compound, space group, case, theory, remark, result
Ag₂Al₂Se₃S, No. 5, "N(S) center, at the allowed chemical potentials that minimize its formation energy", ML-r²SCAN with HSE06 band edges, further charges may be stable, formation energy with Fermi level in mid gap 2.0 eV
LiCuIn₂Te₄, No. 82, "V(In) center, at the allowed chemical potentials that minimize its formation energy", ML-r²SCAN+rVV10 with HSE06 band edges, further charges may be stable, formation energy with Fermi level in mid gap 1.6 eV
Ba2MgBi2, Cmc21, "Al on Mg's site, in the growth that favours it most", ML-r²SCAN+rVV10 with HSE06 band edges, further charges may be stable, formation energy with Fermi level in mid gap 0.4 eV
Ba₂CaS₃, No. 164, "Caᵢ center, at the allowed chemical potentials that minimize its formation energy", ML-r²SCAN+rVV10 with HSE06 band edges, further charges may be stable, formation energy with Fermi level in mid gap 0.0 eV
Al4BAs2P3, P-1, "P on Al's site, in the growth that favours it most", ML-r²SCAN with HSE06 band edges, further charges may be stable, formation energy with Fermi level in mid gap 2.0 eV
LaGaP₂, No. 115, "V(P) center, at the allowed chemical potentials that minimize its formation energy", ML-r²SCAN with HSE06 band edges, further charges may be stable, formation energy with Fermi level in mid gap 0.4 eV
Cd2Ge2N3P, C2, "Cd vacancy, in the growth that favours it most", ML-r²SCAN+rVV10 with HSE06 band edges, further charges may be stable, formation energy with Fermi level in mid gap 3.6 eV
HgS, P3221, interstitial F, "an ML model of the study of a defect (r²SCAN+rVV10, against HSE06's band edges, with one trapped carrier's self-interaction removed)", further charges may be stable, "defect's formation energy in mid-gap, under the growth that favours it 0.9 eV"
Ag₂CdSiSe₃Te, No. 8, In(Si) center, "an ML model of the study of a defect (r²SCAN+rVV10, against HSE06's band edges)", further charges may be stable, "defect's formation energy in mid-gap, under the growth that favours it 0.3 eV"
CdZn4Te4Se, Imm2, "Ni on Zn's site, in the growth that favours it most", ML-r²SCAN+rVV10 with HSE06 band edges, further charges may be stable, formation energy with Fermi level in mid gap 0.6 eV
Al2CS, P-4m2, "La on Al's site, in the growth that favours it most", ML-r²SCAN with HSE06 band edges, further charges may be stable, formation energy with Fermi level in mid gap 3.2 eV
KLa5C2Cl10, P21/c, interstitial H, "an ML model of the study of a defect (r²SCAN+rVV10, against HSE06's band edges)", further charges may be stable, "defect's formation energy in mid-gap, under the growth that favours it 1.0 eV"